Machine-learning estimates for known or invented materials:

With ML-r2SCAN, we obtain for trigonal Mo13In5 (space group No. 164) an absorptive part ε2 of the complex permittivity for 633 nm light of 31.1.